In addition, the ML-estimated band gap of Ba2RbBr5 is 6.74 electron volts.
In addition, the ML-estimated bulk modulus of Tl2Fe4O9 is 154 GPa.